All values below are estimates from a machine-learned model of what the named method would give, not calculations or measurements. Some random noise has been added.

The short answer is that the estimated r²SCAN dopant segregation energy for one nitrogen atom in an interstitial position in the interfacial region of a-Al0.6Ti0.4O1.7/Si (001) (remark: an idealized interface; a learned potential made the glass) is -0.8 eV.
The estimated r²SCAN prediction for the segregation energy (negative when the best interface site is more stable than a site inside the semiconductor) of interstitial niobium in the interfacial region of Nb3Ge/Ge (110) (remark: an idealized interface) is about -3.5 eV.
Estimated r²SCAN | an interstitial copper atom at the interface that SiGe (110) forms with Sc (remark: an idealized interface) | best-site segregation energy | -2.1 eV
The predicted dopant segregation energy (positive if the dopant prefers the semiconductor interior to every interface site) for a substitutional bismuth atom at the boundary between SiGe3 (001) and a film of a-Y0.9Hf0.1O1.55 (remark: an idealized interface; a learned potential made the glass), using estimated r²SCAN, is -0.5 eV.
The entry for lithium at an interstitial site at the interface between Au and Si (110) (remark: an idealized interface) records the estimated r²SCAN segregation energy (negative when the best interface site is more stable than a site inside the semiconductor) as about -1.3 eV.
For substitutional beryllium located at the Si (001)/a-Sc0.9Al0.1O1.5 boundary (remark: an idealized interface; a learned potential made the glass), the interface segregation energy (referenced to the dopant inside the semiconductor, negative if the best interface site attracts it) at the estimated r²SCAN level of theory is -0.6 eV.
